Estimates, from a fitted model

For each compound: ML-estimated volume per atom V₀ [Å³]; ML-estimated formation enthalpy [eV/atom]
Th3Ga13Co4 (Pm-3n) is 17.1 -0.48
NpCl2O is 21 -2.81
Cs2UV2O10 is 18.9 -2.71
KUNaTe2O8 is 16.7 -2.10
ThP2H4O9 is 11.4 -2.33
ThMnSi2 is 17.9 -0.63
Am2P3O9Cl is 14.3 -2.93
Na3PuP2S8 is 23 -1.14